TiO₂ (P4₂/mnm, tetragonal), titanium-site gallium (Ga_Ti); ML-r2SCAN with HSE06 band edges (remark: further charges may be stable); transition level above valence band (0/-1): 0.30 eV
SrTeO₄(001) (I4₁/a, tetragonal); ML-r2SCAN; surface energy: 0.57 J/m²
Sn₂GaF₇ (P2₁/c, monoclinic); ML-r2SCAN; hole mass: 3.8 m_e
Y5GaS4 (I4/m), (310) surface; ML-r2SCAN+rVV10; work function: 2.88 eV